These calculated values have been blurred a little, so none is exact

Q: What does approximate HSE06 give for the vacancy-hydrogen pair (V_{N}–H_{i}) in wurtzite gallium nitride?
A: The E_bind (neutral pair from neutral constituents, positive means attraction) is 2.15 eV.

Q: What does approximate HSE06 give for the carbon-lithium pair (C_{O}–Li_{i}) in monoclinic hafnium oxide?
A: The transition level ε(+/0) measured from the VBM is 2.28 eV.

Q: What does approximate HSE06 give for the lanthanum-tungsten pair (La_{Zr}–W_{Hf}) in monoclinic ordered Hf0.5Zr0.5O2 [#7] (compositionally ordered alloy) (remark: some electrons of La_Zr–W_Hf(-4) may be the host's own; some electrons of La_Zr–W_Hf(-5) may be the host's own; La_Zr–W_Hf(-5) may not be converged)?
A: The transition level ε(4−/5−) measured from the VBM is 5.24 eV.

Task: estimate the approximate HSE06 result for the carbon-germanium pair (C_{N}–Ge_{Al}) in w-aluminum nitride.
Answer: transition level ε(+/0) measured from the VBM 0.41 eV

Task: estimate the approximate HSE06 result for the carbon-lithium pair (C_{Si}–Li_{i}) in quartz (silica) [#154] (remark: C_Si–Li_i can rearrange into a lower defect).
Answer: E_bind (Fermi level at the valence band maximum, positive means attraction) -0.96 eV

Q: What does approximate HSE06 give for the carbon-oxygen pair (C_{Si}–O_{C}) in 4H-silicon carbide?
A: The transition level ε(2+/+) measured from the VBM is 0.84 eV.

Q: What does approximate HSE06 give for the germanium-nickel pair (Ge_{Si}–Ni_{i}) in silicon-I (remark: Ge_Si–Ni_i(+1) is lower with its parts further apart)?
A: The E_bind (Fermi level at the valence band maximum, positive means attraction) is -0.09 eV.